Rh6Sn3C2Bi2 [P4/mmm] / ML-DFT (r2SCAN) / G-modulus: 40.9 GPa